ML-r²SCAN+rVV10 with HSE06 band edges gives K(110) on ZrSiO₄(101) (zircon structure) a ΦBn of 1.7 eV.
ML-r²SCAN+rVV10 with HSE06 band edges predicts that Nb(110) on Al-terminated LiAlO₂(101) (γ-LiAlO2 structure) has a ΦBn of 2.6 eV.
ML-r²SCAN+rVV10 with HSE06 band edges gives Rh(001) on Y₂O₃(110) (bixbyite structure) a ΦBn of 2.6 eV.
ML-r²SCAN+rVV10 with HSE06 band edges predicts that V(110) on Ta3N5(110) (pseudobrookite structure) has a ΦBn of 0.2 eV.
ML-r²SCAN+rVV10 with HSE06 band edges predicts that Sn(100) on CaMoO₄(001) (scheelite structure) has a ΦBn of 0.6 eV.
ML-r²SCAN+rVV10 with HSE06 band edges predicts that Ir(111) on C(111) (diamond structure) has a ΦBn of 4.1 eV.
ML-r²SCAN+rVV10 with HSE06 band edges gives Ni(111) on BaO(110) (rock salt structure) a ΦBn of 0.8 eV.
ML-r²SCAN+rVV10 with HSE06 band edges predicts that Tl(0001) on LiCl(001) (rock salt structure) has a ΦBn of 3.3 eV.
ML-r²SCAN+rVV10 with HSE06 band edges gives Pt(001) on Li3PO4(010) (lithiophosphate structure) a ΦBn of 4.9 eV.
ML-r²SCAN+rVV10 with HSE06 band edges gives K(110) on Ti-terminated PbTiO₃(100) (tetragonal perovskite structure) a ΦBn of 0.1 eV.
ML-r²SCAN+rVV10 with HSE06 band edges gives Zn(0001) on SnO2-terminated BaSnO₃(001) (cubic perovskite structure) a ΦBn of -0.1 eV.
ML-r²SCAN+rVV10 with HSE06 band edges gives Bi(0001) on YPO₄(100) (zircon structure) a ΦBn of 3.5 eV.
ML-r²SCAN+rVV10 with HSE06 band edges gives Re(0001) on Si₂N₂O(110) (sinoite structure) a ΦBn of 4.1 eV.
ML-r²SCAN+rVV10 with HSE06 band edges predicts that Rh(111) on WO₃(001) (monoclinic tungsten trioxide structure) has a ΦBn of 0.3 eV.
ML-r²SCAN+rVV10 with HSE06 band edges predicts that Os(0001) on YOF(0001) (rhombohedral oxyfluoride structure) has a ΦBn of 3.4 eV.
ML-r²SCAN+rVV10 with HSE06 band edges predicts that Os(0001) on PbF₂(111) (fluorite structure) has a ΦBn of 2.6 eV.
ML-r²SCAN+rVV10 with HSE06 band edges predicts that Pb(001) on NaTaO₃(120) (orthorhombic perovskite structure) has a ΦBn of -0.1 eV.
ML-r²SCAN+rVV10 with HSE06 band edges gives Os(0001) on NaF(001) (rock salt structure) a ΦBn of 4.8 eV.
ML-r²SCAN+rVV10 with HSE06 band edges gives CuAu(101) on WO₃(1̄01) (monoclinic tungsten trioxide structure) a ΦBn of 0.1 eV.
ML-r²SCAN+rVV10 with HSE06 band edges gives Zn(0001) on LiF(110) (rock salt structure) a ΦBn of 5.7 eV.
ML-r²SCAN+rVV10 with HSE06 band edges gives Tl(0001) on MgCO3(10−14) (calcite structure) a ΦBn of 2.1 eV.
ML-r²SCAN+rVV10 with HSE06 band edges gives Ag(001) on ZnWO4(010) (wolframite structure) a ΦBn of 0.5 eV.
ML-r²SCAN+rVV10 with HSE06 band edges gives Pb(001) on KBr(001) (rock salt structure) a ΦBn of 2.5 eV.
ML-r²SCAN+rVV10 with HSE06 band edges predicts that Os(0001) on NaTaO₃(001) (orthorhombic perovskite structure) has a ΦBn of 0.6 eV.
ML-r²SCAN+rVV10 with HSE06 band edges predicts that Na(110) on MgTiO3(0001) (ilmenite structure) has a ΦBn of 0.6 eV.
ML-r²SCAN+rVV10 with HSE06 band edges predicts that Pb(001) on YVO₄(110) (zircon structure) has a ΦBn of 0.3 eV.
ML-r²SCAN+rVV10 with HSE06 band edges gives Ba(110) on NaTaO3(010) (orthorhombic perovskite structure) a ΦBn of -0.1 eV.
ML-r²SCAN+rVV10 with HSE06 band edges predicts that Co(0001) on Ca-terminated CaSnO₃(010) (orthorhombic perovskite structure) has a ΦBn of 0.5 eV.
ML-r²SCAN+rVV10 with HSE06 band edges predicts that Ir(001) on SrHfO₃(001) (orthorhombic perovskite structure) has a ΦBn of 2.5 eV.
ML-r²SCAN+rVV10 with HSE06 band edges predicts that W(110) on Al-terminated LiAlO₂(101) (γ-LiAlO2 structure) has a ΦBn of 2.9 eV.
ML-r²SCAN+rVV10 with HSE06 band edges gives Pb(001) on Li2O(111) (antifluorite structure) a ΦBn of 5.1 eV.
ML-r²SCAN+rVV10 with HSE06 band edges gives Al₃Sc(111) on LiAlO₂(100) (γ-LiAlO2 structure) a ΦBn of 2.1 eV.